README: all listed values are machine-learned estimates of what the stated method would give and should not be cited as calculations or measurements. Some random noise has been added.

Property: interface segregation energy (lowest-energy interface site minus semiconductor bulk site); system: the N_i defect at the interface that Si(110) forms with Ti3Pd5 (remark: an idealized interface); surrogate r2SCAN value: -1.31 eV.
Surrogate r2SCAN | Zn substituting for Si at an interface site in the Sr/Si(111) stack (remark: an idealized interface) | segregation energy (final minus initial energy as the dopant leaves the semiconductor interior for the best interface site) | -1.3 eV
For C occupying one Si site at the interface that Si(001) forms with PtGe (MnP type) (remark: an idealized interface), we find the surrogate r2SCAN segregation energy per dopant atom to be -1.09 eV.
We consider a single Co interstitial at the buried interface of Na-covered Si(110) (remark: an idealized interface), for which the surrogate r2SCAN segregation energy (minimum dopant energy over interface sites minus its energy within the semiconductor) is -1.9 eV.
In the surrogate r2SCAN description of Pt2Sn3 (relaxed from COD 1522860) on Ge(110) with substitutional Se at the interface (remark: an idealized interface), the solute segregation energy (energy with the dopant at its preferred interface site less that with it in the semiconductor) is -2.31 eV.
Evaluating the solute segregation energy (energy with the dopant at its preferred interface site less that with it in the semiconductor) for the Co interstitial at an interface site in the TiAl2/Si(001) stack (remark: an idealized interface) with surrogate r2SCAN gives about -2.07 eV.
In surrogate r2SCAN, the segregation energy (final minus initial energy as the dopant leaves the semiconductor interior for the best interface site) associated with the Cu_i defect at an interface site in the ReSi (relaxed from COD 4124670)/SiGe(001) stack (remark: an idealized interface) is about -1.37 eV.
Surrogate r2SCAN puts the segregation energy (negative when the best interface site is more stable than a site inside the semiconductor) for an interstitial H atom placed at the Ca5Ge3-on-Ge(001) interface (remark: an idealized interface) at -1.3 eV.
The surrogate r2SCAN result for the segregation energy (minimum dopant energy over interface sites minus its energy within the semiconductor) of an extra Zr atom between lattice sites at the interface of Ru2Si on Ge(110) (remark: an idealized interface) is -3.0 eV.
For one Mn atom in an interstitial position at the boundary between Si(111) and a film of W (bcc) (remark: an idealized interface), the interfacial dopant segregation energy at the surrogate r2SCAN level of theory is -2.43 eV.
In the case of substitutional B on the Si site where Ru (hcp) meets Si(111) (remark: an idealized interface), the energy of segregation (dopant at the optimal interface site minus dopant in the semiconductor) from surrogate r2SCAN is about -0.8 eV.
Surrogate r2SCAN | an extra Sc atom between lattice sites placed at the amorphous HfO2-on-Si(001) interface (remark: an idealized interface; a learned potential made the glass) | interface segregation energy (lowest-energy interface site minus semiconductor bulk site) | -4.1 eV
Surrogate r2SCAN segregation energy (negative when the best interface site is more stable than a site inside the semiconductor) for one Mn atom in an interstitial position at the plane of contact between amorphous Al2O3 and Si3Ge(001) (remark: an idealized interface; a learned potential made the glass): -0.26 eV.
Note on Si occupying one Ge site at the buried interface of FeGe-covered Ge(110) (remark: an idealized interface): interface segregation energy (lowest-energy interface site minus semiconductor bulk site) with surrogate r2SCAN is -0.5 eV.
Turning to P at a site normally held by Si located at the SiGe(110)/Nb boundary (remark: an idealized interface), the surrogate r2SCAN bulk-to-interface segregation energy amounts to -1.28 eV.
Here the bulk-to-interface segregation energy for the Li interstitial at the buried interface of TiSi2-covered Ge(110) (remark: an idealized interface) is given by surrogate r2SCAN as about -1.05 eV.
The surrogate r2SCAN value of the dopant segregation energy (positive if the dopant prefers the semiconductor interior to every interface site) for S on a host lattice site placed at the Sn-on-Si(110) interface (remark: an idealized interface) is about -2.3 eV.
